W2MoY3C6 (0001) (P3m1) by ML-DFT-r2SCAN → vacuum work function 3.03 eV
Zr2AsS2 (10-11) (R-3m) by ML-DFT-r2SCAN → vacuum work function 4.70 eV